Estimates, from a fitted model

For each compound: ML-estimated θ_D [K]; ML-estimated bulk modulus [gigapascals]; ML-estimated hardness [gigapascals]; ML-estimated average atomic volume [Å³]; ML-estimated Young modulus [gigapascals]
La3ZrMg5: 238 42 2.11 28.0 56
EuBi2Zn2: 168 40 1.75 28.4 48.6
CrGa2 (P6222): 339 100 3.86 14.75 127
Zr3SiC2 (P63/mmc): 595 170 5.3 14.82 297
Ta0.9Nb0.1: 252 200 1.26 18.00 178
Ga2OTi4: 433 160 9.4 14.22 207
Ir0.9Sb0.84Se0.95Te0.05: 302 150 10.2 19.76 198
Ti5(NaBi)2: 220 56 2.51 21.6 71